(201) monoclinic W₃SnRb₂O₁₂ surface in C2, from the bulk band edges by ML-r²SCAN+rVV10 → ionization potential 7.34 eV
hexagonal Hg₂Dy in P6/mmm by ML-DFT (r2SCAN) → ρ(300 K) 32.5 μΩ·cm
rhombohedral Sc₄Sr₃O₉ in R3̄m, B substituting for Sc, in the growth regime where the defect forms most readily by ML-r²SCAN with HSE06 band edges (remark: further charges may be stable) → E_form (E_F at midgap) 1.50 eV
PbRh/a-Al₂O₃ stack by ML-DFT (r2SCAN) (remark: a learned potential made the glass) → W_sep (unrelaxed) 0.24 J/m²
trigonal ordered Mg₀.₅Zn₀.₅Te in P3m1, Li substituting for Mg by ML-hybrid DFT (HSE06) (remark: further charges may be stable) → acceptor level (0/-1) above E_v 0.17 eV
AlY/a-HfO₂ stack by ML-DFT (r2SCAN) (remark: a learned potential made the glass; this method failed a lab check) → Φ_m,eff 3.31 eV
trigonal Co₃Fe₂Ge in P3̄m1, Co hopping between interstitial positions, path: the easiest by ML-r²SCAN on a learned potential's paths → migration energy barrier 0.44 eV
a-W₀.₇₄Zr₀.₁₉Cr₀.₀₇ by ML-DFT (r2SCAN) (remark: a learned potential made the glass) → density 15.08 g cm⁻³
Sr₂Sn (100) [Pnma] covered by SnSe (100) [Pnma] by ML-r²SCAN+rVV10 with HSE06 band edges → ΔE_v (SnSe relative to Sr₂Sn) -0.90 eV
CaPb₃/3C-SiC (001) metal-semiconductor junction by ML-r²SCAN with HSE06 band edges (remark: this method failed a lab check) → E_c − E_F at the interface 0.33 eV
non-crystalline Si₀.₇₉Al₀.₁₂P₀.₀₉Ox by ML-r²SCAN+rVV10 (remark: a learned potential made the glass) → per-atom formation energy -2.92 eV/atom
monoclinic SrPO₃ in P2₁/c, at 300 kelvin by ML-DFT (r2SCAN) → κ_L (isotopically pure) 2.44 W/(m K)
tetragonal Sn₂PtFeTa₂ in I4̄2d, vanadium substituting for Sn by ML-r²SCAN with HSE06 band edges (remark: further charges may be stable) → acceptor level (0/-1) above E_v 0.78 eV
non-crystalline Mg₀.₅₉Te₀.₁₈Cu₀.₁₃Co₀.₁ by ML-DFT (r2SCAN) (remark: a learned potential made the glass) → per-atom formation energy -0.17 eV/atom
PdAs₂ (100) [Pa3̄]/Co₃O₄ (110) [Fd3̄m] interface by ML-r²SCAN+rVV10 with HSE06 band edges (remark: this method failed a lab check) → E_c − E_F at the interface 1.38 eV
(100) monoclinic Ca₄SrP₈ surface in C2/m, from the bulk band edges by ML-hybrid DFT (HSE06) → ionization potential 4.34 eV
hexagonal ZrSrSe₃ in P6₃cm by ML-r²SCANh → predicted energy gap 0.89 eV
monoclinic HfLiCsSe₃ in P2₁/m by ML-HSE06, on the structure from r²SCAN → ε_∞ (HSE06) 5.28
AlZn3In3Fe3Rh3 in P-3m1 by ML-DFT (r2SCAN) → enthalpy of formation -0.21 eV/atom
hexagonal Cu in P6₃/mmc, dilute solid solution of gallium by ML-DFT (r2SCAN) → dissolution energy from the elemental solute -0.45 eV
orthorhombic BiSrO₂Br in Cmcm, F substituting for O, in the growth regime where the defect forms most readily by ML-r²SCAN with HSE06 band edges (remark: further charges may be stable) → E_form (E_F at midgap) 0.58 eV
SrSnₓTi₁₋ₓO₃ (x = 0.75)/PbZrO₃ interface, coherently strained to (001)-oriented NdScO₃ by an ML model of a dielectric-dependent hybrid with spin–orbit coupling (remark: this method failed a lab check) → ΔE_c (PbZrO₃ relative to SrSn₀.₇₅Ti₀.₂₅O₃) -0.54 eV
orthorhombic Zr₅Co₃H₉Pd₂F₆ in Cmcm by ML-DFT (r2SCAN) → enthalpy of formation -1.40 eV/atom
amorphous W62Zr32Ni6 by ML-DFT (r2SCAN) (remark: a learned potential made the glass) → per-atom formation energy 0.27 eV/atom
K6CoS4 in P63mc, Co vacancy by ML-r²SCAN+rVV10 with HSE06 band edges (remark: further charges may be stable) → acceptor level (0/-1) above E_v 1.36 eV
tetragonal Ba₆Hf₂P₃IrO₁₉ in P4/nmm by ML-DFT (r2SCAN) → electron effective mass 1.51 m0
trigonal ZnAuLaAs₂ in P3m1 by ML-hybrid DFT (HSE06) → predicted energy gap 0.08 eV
Hg0.3125Zn0.6875S0.1875Se0.8125/MgSe on ZnSe(001) by ML-HSE06 with spin–orbit coupling (remark: this method failed a lab check) → ΔE_c (MgSe relative to Hg₀.₃₁₂₅Zn₀.₆₈₇₅S₀.₁₈₇₅Se₀.₈₁₂₅) 1.14 eV
monoclinic RbC₄O₄N₃H₂ in P2₁/c by ML-DFT (r2SCAN) → predicted energy gap 3.32 eV
Gd2O3 in C2/m, O vacancy by ML-DD-RSH-CAM (remark: further charges may be stable) → donor level (+1/0) above E_v 4.97 eV
orthorhombic NiSc₄Ca in Pmma by ML-DFT (r2SCAN) → predicted energy gap 0.00 eV
non-crystalline Te₀.₃₈Sn₀.₂₄Ge₀.₁₉As₀.₁₉ by an ML model of a learned potential → density 5.58 g cm⁻³